Formula & Space group & Theory & Remark & Result \\
\hline
BiSc$_6$Te$_4$(001) & Cmcm & ML-r²SCAN+rVV10 & - & electron work function 3.18 eV \\
B$_{0.5}$In$_{0.32}$Ge$_{0.18}$O$_{1.59}$ glass & - & ML-r2SCAN meta-GGA & a learned potential made the glass & static dielectric constant 8.4 \\